A fitted model's guesses for possibly hypothetical materials (not calculations):

crystal	space group	case	theory	surface energy [J/m²]
Cs2Ir5O10	P-1	(1-11) surface	ML-GGA-PBEsol	0.62